# Values estimated by a neural network (not simulated directly)

[ML-r²SCAN] Pt₃AlSi (C2/m): cohesive energy (E_coh) = 5.8 eV atom⁻¹
[ML-r²SCAN] GaAuAg (Cmcm): longitudinal sound velocity = 3.3 km/s